formula  space group  functional  remark  result
Ge–As–Se glass (13 at.% Ge, 49 at.% As and 38 at.% Se)  -  ML-r²SCAN+rVV10  a learned potential made the glass  E-modulus 20.3 GPa
RbBa$_{2}$Nb$_{3}$O$_{10}$  P4/mmm, #123  ML-DD-RSH-CAM with spin-orbit coupling  -  estimated VBM–CBM gap 4.11 eV
NiGe(001) contact to BaTi$_{2}$O$_{5}$(001)  -  ML-r²SCAN+rVV10 with HSE06 band edges  this method failed a lab check  barrier height Φ$_{Bn}$ 0.50 eV
Sc$_{6}$Rh$_{5}$  Immm, #71  ML-r2SCAN  without LO-TO splitting  highest Γ-point phonon frequency 273 1/cm